# Estimates from a network trained on simulations for known or invented materials (not simulated directly)

When bismuth monochloride (BiCl) [C2/m] (evaluated at temperature T = 300 K) is calculated with ML-r²SCAN+rVV10, the median free path (heat carriers) is 9.2 nm.